W3Ga2InSc6 (space group P6_3mc) by ML-r²SCAN → ε″ (interband, 2 eV) 20.7
Fe2CaAs2 (space group I4/mmm) by ML-r²SCAN → Debye temperature ΘD based on the mean phonon frequency ⟨ω⟩ 317 K
Pt4Mg8B (space group Fd-3m) by ML-r²SCAN → stiffness matrix element C12 66 GPa
Au3W3Pt9Mo3Re5 (space group C2/m) by ML-r²SCAN → bulk modulus −V(∂P/∂V) 269 GPa
Ti(SO4)2 (space group R3) by ML-r²SCAN → phonon cutoff frequency 1370 cm-1
Zn4Au4Sr3 (space group I-43m) by ML-r²SCAN → plasmonic figure of merit −ε′/ε″ at 633 nm 0.88
Sc7Ag2Y3 (space group R-3m) by ML-r²SCAN → ε″ (interband, 0.5 eV) 60
RhMoZr2 (space group P4/mmm) by ML-r²SCAN → dip reflectance 50.4 %
Co2Pt11Tl3S2 (space group R-3m) by ML-r²SCAN → energy of the lowest non-ferromagnetic order relative to the ferromagnetic state -9 meV per magnetic atom
C18H14In2Be2 (space group P-1) by ML-r²SCAN+SOC → SOC-corrected r2SCAN band gap 3.29 eV
Al4GaRu5 (space group P4/mmm) by ML-r²SCAN → dielectric loss factor ε″ at 633 nm wavelength 2.9
TaAgS3 (space group Pnma) by ML-r²SCAN → arithmetic mean of the phonon frequencies 201 cm-1